Estimated by a model fitted to DFT

formula, symmetry, system, theory, result
4H-SiC, P63mc, nearest-neighbor pair of a missing C atom and substitutional Sn on the C sublattice, surrogate HSE06, binding energy of the 0 complex 2.41 eV
wurtzite GaN, P63mc, Sn occupying one Ga site as a nearest neighbour of substitutional P on the N site, ML-HSE06, binding energy (Fermi level at the valence band's top) -0.23 eV
monoclinic HfO2, P21/c, "Ta on Hf's site next to interstitial vanadium (V, which isn't a vacancy)", ML-hybrid DFT (HSE06), "pairing energy (Ta_{Hf}^× + vanadium_{i}^× -> (Ta_{Hf}–vanadium_{i})^×, positive = bound) 0.65 eV"